Values estimated by a neural network for materials that may not exist.

When amorphous gallium-hafnium-arsenic-antimony (39 at.% Ga, 17 at.% Hf, 24 at.% As and 20 at.% Sb) is calculated with ML-r2SCAN+rVV10 (remark: a learned potential made the glass), the density is 7.27 g/cm³. When amorphous Sc54Y33B13 oxynitride with 51% N is calculated with ML-r2SCAN+rVV10 (remark: a learned potential made the glass), the density is 4.20 g/cm³. We ran ML-r2SCAN+rVV10 on amorphous Si18.3Zn14.1Hf5.7O62 (remark: a learned potential made the glass) and found that its density is 4.45 g/cm³. When amorphous titanium-nitrogen (78 at.% Ti and 22 at.% N) is calculated with ML-r2SCAN (remark: a learned potential made the glass), the density is 4.69 g/cm³. When amorphous Nb72Ti28 is calculated with ML-r2SCAN (remark: a learned potential made the glass), the density is 7.29 g/cm³. We ran ML-r2SCAN+rVV10 on amorphous germanium-antimony-tellurium-selenium (33 at.% Ge, 25 at.% Sb, 24 at.% Te and 18 at.% Se) (remark: a learned potential made the glass) and found that its density is 5.47 g/cm³. When amorphous La58Co23P19 oxide is calculated with ML-r2SCAN+rVV10 (remark: a learned potential made the glass), the density is 5.59 g/cm³. We ran ML-r2SCAN on amorphous iron-hafnium-silicon-boron (53 at.% Fe, 11 at.% Hf, 20 at.% Si and 16 at.% B) (remark: a learned potential made the glass) and found that its density is 7.94 g/cm³. We ran ML-r2SCAN+rVV10 on amorphous Zn39.2Al4.8In3.8O52.2 (remark: a learned potential made the glass) and found that its density is 5.40 g/cm³. We ran ML-r2SCAN+rVV10 on amorphous Al34.4Te4.7O60.9 (remark: a learned potential made the glass) and found that its density is 3.65 g/cm³. When amorphous Lu65Ti35 oxide is calculated with ML-r2SCAN+rVV10 (remark: a learned potential made the glass), the density is 7.56 g/cm³. We ran ML-r2SCAN+rVV10 on amorphous Hf18.2Al14.9Ba4.1O62.8 (remark: a learned potential made the glass) and found that its density is 6.75 g/cm³. We ran ML-r2SCAN+rVV10 on amorphous indium-gallium-antimony-tellurium (28 at.% In, 22 at.% Ga, 3 at.% Sb and 47 at.% Te) (remark: a learned potential made the glass) and found that its density is 5.72 g/cm³. When amorphous Si71Cu29 oxynitride with 20% N is calculated with ML-r2SCAN+rVV10 (remark: a learned potential made the glass), the density is 3.01 g/cm³. We ran ML-r2SCAN+rVV10 on amorphous Nb69B31 oxide (remark: a learned potential made the glass) and found that its density is 3.67 g/cm³. We ran ML-r2SCAN+rVV10 on amorphous Pb19.1Ta17.6O63.2 (remark: a learned potential made the glass) and found that its density is 8.14 g/cm³.